Values estimated by a neural network for possibly hypothetical materials (not calculations).

ML-hybrid DFT (HSE06) run on ordered Sn0.875Ge0.125O2 (space group Immm, orthorhombic), Ga substituting for Ge (remark: further charges may be stable) finished: transition level above valence band (+1/0) = 0.01 eV
ML-DD-RSH-CAM run on LiSi2C2 (space group R-3m, rhombohedral), C vacancy (remark: further charges may be stable) finished: transition level above valence band (+1/0) = 1.38 eV
ML-r2SCAN with HSE06 band edges run on Li3Zn2Au2F13 (space group I4/mcm, tetragonal), Au vacancy (remark: further charges may be stable) finished: transition level above valence band (+1/0) = 1.07 eV
ML-r2SCAN+rVV10 with HSE06 band edges run on TiS3 (space group P21/m), P on S's site (remark: further charges may be stable) finished: transition level above valence band (+1/0) = 0.30 eV
ML-r2SCAN+rVV10 with HSE06 band edges run on Mg4GeS6 (space group Cc, monoclinic), F substituting for S (remark: further charges may be stable) finished: transition level above valence band (+1/0) = 2.07 eV
ML-hybrid DFT (HSE06) run on perovskite EuScO3, Zr substituting for Eu (remark: further charges may be stable) finished: transition level above valence band (+1/0) = 3.25 eV
ML-hybrid DFT (HSE06) run on La4Si3As2Pd3O18 (space group Cm, monoclinic), Pr substituting for Pd (remark: further charges may be stable; 4f levels left out) finished: transition level above valence band (+1/0) = 2.24 eV
ML-DD-RSH-CAM run on SrLaSiSnP4 (space group C2, monoclinic), As substituting for Sn (remark: further charges may be stable) finished: transition level above valence band (+1/0) = 0.97 eV
ML-hybrid DFT (HSE06) run on HfSnSi2O7 (space group C2, monoclinic), Nb substituting for Hf (remark: further charges may be stable) finished: transition level above valence band (+1/0) = 1.86 eV
ML-hybrid DFT (HSE06) run on ZnZrO3 (space group Pmm2, orthorhombic), O vacancy (remark: further charges may be stable) finished: transition level above valence band (+1/0) = 3.40 eV
ML-r2SCAN with HSE06 band edges run on Al2Ge2O7 (space group C2/c, monoclinic), N substituting for O (remark: further charges may be stable) finished: transition level above valence band (+1/0) = 1.62 eV
ML-hybrid DFT (HSE06) run on MoN2 (space group P63/mmc, hexagonal), Se substituting for N (remark: further charges may be stable) finished: transition level above valence band (+1/0) = 1.53 eV